ML-r2SCAN predicts that ordered Hf0.5Ti0.5O2 (001) (space group I41/a, no. 88) has a filled surface-state position with respect to the VB maximum of 0.206 eV.
ML-r2SCAN gives the (10-1) surface of Ca2ScSbO6 (space group P21/c) a filled surface-state position with respect to the VB maximum of 0.509 eV.